Predictions of a model fitted to DFT for real and hypothetical materials:

Within ML-r2SCAN+rVV10 with HSE06 band edges, Na(110) on MgCO3(10−14) (calcite structure) is found to have an electron injection barrier of 1.29 eV.

Within ML-r2SCAN+rVV10 with HSE06 band edges, the CuPd(110)–CaWO4(001) interface is found to have an electron injection barrier of 1.49 eV.

the Ta(110)–corundum-type Ga2O3(01−12) interface was studied in ML-r2SCAN+rVV10 with HSE06 band edges, where its electron injection barrier equals 0.58 eV.

Within ML-r2SCAN+rVV10 with HSE06 band edges, the Ag(111)–YPO4(100) interface is found to have an electron injection barrier of 3.57 eV.